ML estimates for known or invented materials.

ML-r2SCAN with hybrid band edges gives amorphous Lu0.9Ti0.1O1.55 on monolayer MoS2 (remark: a learned potential made the glass; this method failed a lab check) an electron injection barrier of 3.13 eV.